Estimated by a model fitted to DFT

crystal; space group; system; functional; remark; result
bixbyite Sc2O3; -; Ca on Sc's site next to Cu on Sc's site; ML-estimated HSE06; -; complex binding energy for total charge 0 0.95 eV
InGaZnO4; P2/m; Ba on In's site next to Mg on In's site, an ordered alloy; ML-estimated HSE06; shallow levels aren't counted; E(+1/0) − E_VBM 0.39 eV
wurtzite AlN; -; Si on N's site next to Zr on Al's site; ML-predicted HSE06; -; binding energy (positive if they attract) (Si_N(+1) + Zr_Al(+1) → Si_N–Zr_Al(+2)) -0.17 eV
bulk 2H-MoS2; -; extra, interstitial copper atom beside a W_Mo substitution; estimated HSE06; -; binding energy of the 0 complex 0 eV
monoclinic HfO2; -; Li atom at an interstitial site beside Si on the Hf site; surrogate HSE06; shallow levels aren't counted; +1/0 thermodynamic level (from VBM) 4.52 eV
ZnTe; F-43m; substitutional lutetium on the zinc sublattice next to yttrium at a zinc site; ML-HSE06; -; energy released by the reaction Lu_Zn(+1) + Y_Zn(+1) → Lu_Zn–Y_Zn(+2) -0.19 eV
zinc-blende InP; -; C on P's site next to interstitial Cu; ML-predicted HSE06; -; binding energy of the complex formed via C_P(-1) + Cu_i(+1) → C_P–Cu_i(0) 0.58 eV
zinc-blende AlAs; -; 1NN complex of the Ba_Al substitutional defect with an empty Al lattice site; ML-estimated HSE06; shallow levels aren't counted; transition level above valence band (-1/-2) 1.11 eV
zinc-blende Si₀.₅Ge₀.₅; -; vanadium dopant on a Si site paired with a vanadium interstitial defect, an ordered alloy; ML-predicted DFT-HSE06; shallow levels aren't counted; E(2+/+) - E_VBM 0.09 eV
diamond cubic Si; Fd-3m; interstitial Li atom next to one Bi atom in place of a host Si atom; ML-estimated HSE06; -; binding energy at E_F = the valence band's top -0.36 eV
ZrSiO4; I41/amd; As in place of one Zr atom paired with a F_O substitution; ML-HSE06; shallow levels aren't counted; ε(-2/-4) − E_V 5.9 eV
Ge-I; -; one Be atom in place of a host Ge atom as a nearest neighbour of Al at a site normally held by Ge; ML-HSE06; -; energy released by the reaction Al_Ge(-1) + Be_Ge(-2) → Al_Ge–Be_Ge(-3) -0.87 eV
rutile SnO2; -; Si on Sn's site next to interstitial H; ML-HSE06; -; binding energy for Si_Sn(+1) + H_i(+1) → Si_Sn–H_i(+2) 0.03 eV
monoclinic ZrO2; -; nearest-neighbour configuration of Ba at a site normally held by Zr and a single La atom replacing Zr; ML-HSE06; shallow levels aren't counted; transition level above valence band (0/-1) 0.89 eV
4H-SiC; -; V_C vacancy beside a P atom occupying a C site; ML-predicted HSE06; -; binding energy associated with P_C(+1) + v_C(-1) → P_C–v_C(0) 1.39 eV
Y3Al5O12; -; Zr in interstitial configuration in the +2 charge state, garnet; ML-estimated r2SCAN; -; migration barrier 1.32 eV